Estimated by a model fitted to DFT

Cmcm Gd3NbO7(111) covered by Im-3m Li(111) was studied in estimated r2SCAN+rVV10 (remark: this method failed a lab check: work of separation), where its separation work equals 1.84 J m-2.
Within estimated r2SCAN+rVV10, Pnma Nb2C(100) covered by Im-3m W(100) is found to have a separation work of 5.86 J m-2.
R-3m NaInSe2(11-20) covered by P63/mmc MnSb(10-10) was studied in estimated r2SCAN+rVV10 (remark: this method failed a lab check: work of separation), where its separation work equals 0.9 J m-2.
Fm-3m CoSi2(111) covered by Pm-3m HfRu(111) was studied in estimated r2SCAN+rVV10, where its separation work equals 4.23 J m-2.
Within estimated r2SCAN+rVV10, P21/m Bi2In4S9(001) covered by P63/mcm Sc5Si3(10-10) (remark: this method failed a lab check: work of separation) is found to have a separation work of 2.92 J m-2.
P42/mnm MgF2(101) on I41/a BaMoO4(101) was studied in estimated r2SCAN+rVV10, where its separation work equals 0.65 J m-2.
Within estimated r2SCAN+rVV10, Pm-3m HoRh(110) on P63mc ZnO(10-10) (remark: this method failed a lab check: work of separation) is found to have a separation work of 2.25 J m-2.
Within estimated r2SCAN+rVV10, Fm-3m YPo(100) on Pnma SrY2O4(100) (remark: this method failed a lab check: work of separation) is found to have a separation work of 0.66 J m-2.
Within estimated r2SCAN+rVV10, F-43m BN(110) covered by Pnnm In4Te3(010) is found to have a separation work of 0.3 J m-2.
P63/mcm Hf5Si3(10-10) on P63/mmc Hf(0001) was studied in estimated r2SCAN+rVV10, where its separation work equals 4.06 J m-2.
Within estimated r2SCAN+rVV10, Fm-3m Co2FeAl(100) covered by P6/mmm YSi2(10-10) is found to have a separation work of 5.2 J m-2.
I-42m Cu2ZnGeS4(001) covered by P4/nmm BaHI(001) was studied in estimated r2SCAN+rVV10, where its separation work equals 0.24 J m-2.
Within estimated r2SCAN+rVV10, Cc Ga2S3(010) covered by Fd-3m Bi2Ru2O7(111) (remark: this method failed a lab check: work of separation) is found to have a separation work of 0.87 J m-2.
Zn(0001) on WB(112) (α-MoB structure) was studied in estimated r2SCAN+rVV10 (remark: this method has passed no lab check, and failed one on pairs that react), where its ideal work of separation (W_sep) equals 2.19 J m-2.
Within estimated r2SCAN+rVV10, Fe(110) in contact with Nb2C(01−12) (remark: this method has passed no lab check, and failed one on pairs that react) is found to have an ideal work of separation (W_sep) of 3.74 J m-2.
Within estimated r2SCAN+rVV10, I-42d SiO2(100) covered by Pnma Ni2Si(001) (remark: this method failed a lab check: work of separation) is found to have a separation work of 2.37 J m-2.